Compound & Space group & System & Functional & Result \\
\hline
orthorhombic Ag$_{2}$PtY(001) surface & Pmmn, #59 & - & ML-DFT-r2SCAN & surface energy 1.1 J/m2 \\
monoclinic AuAg$_{5}$F$_{4}$ & Cm, #8 & - & ML-DFT-r2SCAN & static dielectric constant 11 \\
monoclinic SrCa$_{4}$Zn$_{3}$CuSi$_{6}$Au$_{4}$ & P2/m, #10 & - & ML-DFT-r2SCAN & formation energy -0.6 eV/atom \\
rhombohedral ScSb$_{3}$S$_{6}$ & R$\bar{3}$m, #166 & Sb_Sc + Sc_Sb antisite pair, charge: 0 & ML-r²SCAN+rVV10 & energy to exchange two nearby atoms 0.1 eV \\
I222 Ag2BaSnSe4(001)/C2/c Ta2O5(111) heterojunction & - & - & ML-r²SCAN+rVV10 with HSE06 band edges & valence offset (film less substrate) 3.4 eV \\
hexagonal VNbCAs & P6$_{3}$mc, #186 & - & ML-DFT-r2SCAN & formation energy -0.7 eV/atom \\
Pd(001)–Li$_{2}$SiO$_{3}$(100) interface & - & - & ML-r²SCAN+rVV10 with HSE06 band edges & electron barrier 3.7 eV \\
orthorhombic WMoZnO$_{6}$ & P2$_{1}$2$_{1}$2, #18 & at 300 K & ML-r²SCAN+U+rVV10 & isotopically pure lattice thermal conductivity 4 W/(m K) \\